monoclinic Cl2 H6 N6 O3 (C2/c, #15) by ML-DFT-HSE06 → estimated band gap 4.94 eV
Sr3VO5 (I-42d) by ML-DFT-HSE06 → electronic permittivity 3.45
Ru(0001) on Ti-ended CaTiO3(010) (orthorhombic perovskite structure) by ML-r²SCAN+rVV10 with HSE06 band edges → electron barrier 0.59 eV
hexagonal Cu1 Ge1 S7 Y3 (10-10) (P6₃, #173), from the bulk band edges by ML-DFT-r2SCAN → ionization potential 5.76 eV